Estimated by a model fitted to DFT

We ran surrogate r2SCAN+rVV10 on Os(0001) on B-ended MgB2(10−14) (aluminium diboride structure) (remark: this method has passed no lab check, and failed one on pairs that react) and found that its ideal work of separation is 3.56 J/m2.